amorphous Al0.56Si0.44O1.294N0.284 was studied in ML-r²SCAN+rVV10 (remark: a learned potential made the glass), where its mass density ρm equals 2.9 g/cm3.
amorphous Hf81Nb19 oxide was studied in ML-r²SCAN+rVV10 (remark: a learned potential made the glass), where its mass density ρm equals 8.5 g/cm3.
Within ML-r²SCAN, amorphous Co70P24C6 (remark: a learned potential made the glass) is found to have a mass density ρm of 7.7 g/cm3.
Within ML-r²SCAN+rVV10, amorphous B63Hf37 oxynitride with 30% N (remark: a learned potential made the glass) is found to have a mass density ρm of 5.5 g/cm3.
amorphous Mg28Si23Te49 was studied in ML-r²SCAN+rVV10 (remark: a learned potential made the glass), where its mass density ρm equals 4.1 g/cm3.
amorphous 69.5SiO2·22B2O3·8.5TiO2 was studied in ML-r²SCAN+rVV10 (remark: a learned potential made the glass), where its mass density ρm equals 2.2 g/cm3.
Within ML-r²SCAN+rVV10, amorphous La35Zr26Ta25Y14 oxide (remark: a learned potential made the glass) is found to have a mass density ρm of 6.5 g/cm3.
Within ML-r²SCAN+rVV10, amorphous Fe88Ti12 oxide (remark: a learned potential made the glass) is found to have a mass density ρm of 5.0 g/cm3.
Within ML-r²SCAN+rVV10, amorphous Hf78La13Si9 oxynitride with 23% N (remark: a learned potential made the glass) is found to have a mass density ρm of 8.7 g/cm3.
amorphous Ga7P8Te69Se16 was studied in ML-r²SCAN+rVV10 (remark: a learned potential made the glass), where its mass density ρm equals 5.3 g/cm3.
Within ML-r²SCAN+rVV10, amorphous 89.4HfO2·6.4Ta2O5·4.3ZrO2 (remark: a learned potential made the glass) is found to have a mass density ρm of 9.2 g/cm3.
amorphous 69.4ZnO·26.9SnO2·3.6In2O3 was studied in ML-r²SCAN+rVV10 (remark: a learned potential made the glass), where its mass density ρm equals 6.1 g/cm3.
amorphous Ge32Sb15Se53 was studied in ML-r²SCAN+rVV10 (remark: a learned potential made the glass), where its mass density ρm equals 4.9 g/cm3.
amorphous Ir82Zr5B13 was studied in ML-r²SCAN (remark: a learned potential made the glass), where its mass density ρm equals 15.7 g/cm3.
Within ML-r²SCAN, amorphous Co54Fe42Ti4 (remark: a learned potential made the glass) is found to have a mass density ρm of 8.1 g/cm3.
amorphous Sb6Se84S10 was studied in ML-r²SCAN+rVV10 (remark: a learned potential made the glass), where its mass density ρm equals 4.1 g/cm3.